Calculated results with some random noise added

approximate HSE06 gives Mg on Al's site next to N on O's site in θ-Al2O3 a ε(+2/+1) referenced to the valence band edge of 0.79 eV. approximate HSE06 gives F replacing an O atom paired with a V_Hf vacancy in zircon-type HfSiO4 (remark: the host may rearrange around F_O–v_Hf(+2); a lower state of F_O–v_Hf(+2) may be missing; the host may rearrange around F_O–v_Hf(+1)) a +2/+1 level relative to the VBM of 0.88 eV.